{"formula": "orthorhombic FeAl3Si2(001)/tetragonal BaTiO3(110)", "xc": "ML-r2SCAN+rVV10", "remark": "this method failed a lab check", "work of separation per unit area [J/m²]": 1.99}